Ba5GdYAlB6O18 (No. 1) / ML-r2SCAN meta-GGA / bulk modulus 77 GPa
ErAl2Co4NiB5 (Cmmm) / ML-r2SCAN meta-GGA / bulk modulus 211 GPa
Cs4OF2 (No. 139) / ML-r2SCAN meta-GGA / bulk modulus 19.7 GPa
PtGa3Si4 (No. 21) / ML-r2SCAN meta-GGA / bulk modulus 103 GPa